Estimates, from a fitted model

Columns: ML-estimated C44 [gigapascals]; ML-estimated melting temperature [K]; ML-estimated formation enthalpy [eV atom⁻¹]
Nb4SrO11 (R3) 70 1695 -2.99
cubic Cr2Mn2O7 (Fd-3m, cubic) 76 1653 -2.07
Fe0.43Ni0.57 118 1578 -0.06
ClFMn 17.0 1075 -2.28
Cu2GaMn 88 1181 -0.12
SiC2 172 2557 -0.16
AlCoPt2 116 1658 -0.62
K0.68Ti3.32Fe0.88S8 22.0 1341 -1.37
Mn2NdO11V3 40.4 1393 -2.60